Machine-learning estimates (not calculations).

Compound	Functional	Remark	Work of separation [J/m²]
film of Fm-3m Ar(111) on R-3m CuAlO2(01-12)	ML-r2SCAN+rVV10	this method failed a lab check	0.20
film of P-4m2 CdZnTe2(001) [zincblende (100)] on P-1 Bi4O7(100), lattice match 2	ML-r2SCAN+rVV10	this method failed a lab check	0.64
film of Fm-3m NiSi2(110) on I-42d CuInSe2(110)	ML-r2SCAN+rVV10	this method failed a lab check	1.05
film of P3_121 AlPO4(10-10) on P-3m1 CaI2(0001)	ML-r2SCAN+rVV10	this method failed a lab check	0.14
film of I4/mcm Ta2Ni(101) on R32 Ni3S2(10-11)	ML-r2SCAN+rVV10	this method failed a lab check	3.79
I4/m Ti5Se4(100) on Cmcm SrSn(010)	ML-r2SCAN+rVV10	this method failed a lab check	0.65
P4/nmm PrOBr(001) on P63/mmc Mo2GaC(0001)	ML-r2SCAN+rVV10	this method failed a lab check	1.04
film of Fddd TiSi2(001) on P-4m2 Ga2AsP(100) [zincblende (110)], lattice match 2	ML-r2SCAN+rVV10	this method failed a lab check	1.55
film of Fm-3m SrF2(111) on C2/c Lu2SiO5(20-1)	ML-r2SCAN+rVV10	this method failed a lab check	1.03
P21/c La2SiO5(010) on C2/c SnNb2O6(11-1)	ML-r2SCAN+rVV10	this method failed a lab check	1.08
P4/mmm Sr2Nb5O9(001) on C2/c SrSiO3(11-1)	ML-r2SCAN+rVV10	this method failed a lab check	0.89
film of R-3c Al2O3(01-12) on Pmna PdP2O6(210)	ML-r2SCAN+rVV10	this method failed a lab check	1.21